At the ML-DFT (r2SCAN) level, Pt<sub>9</sub>CoNb<sub>2</sub> (P4/mmm, tetragonal) shows a bulk modulus of 260 GPa.
At the ML-r²SCAN+U level, ZnV<sub>4</sub>MgO<sub>12</sub> (C2/m, monoclinic) shows a bulk modulus of 68 GPa.
At the ML-DFT (PBEsol) level, Zr<sub>11</sub>N<sub>12</sub> (Pm-3, cubic) shows a bulk modulus of 250 GPa.
At the ML-DFT-LDA level, SrAu2Al4 (Pnma) shows a bulk modulus of 94 GPa.
At the ML-DFT (r2SCAN) level, Rh<sub>3</sub>Ir<sub>3</sub>Sc<sub>2</sub>Mg<sub>2</sub>Ca<sub>2</sub> (P23, cubic) shows a bulk modulus of 121 GPa.
According to ML-r²SCAN+rVV10, MgP4Te (P21) has a bulk modulus of 34.4 GPa.
At the ML-r²SCAN+rVV10 level, Ti2Te3 (C2/m) shows a bulk modulus of 50.4 GPa.
According to ML-DFT (r2SCAN), Ga<sub>2</sub>TiHf (I4<sub>1</sub>md, tetragonal) has a bulk modulus of 129 GPa.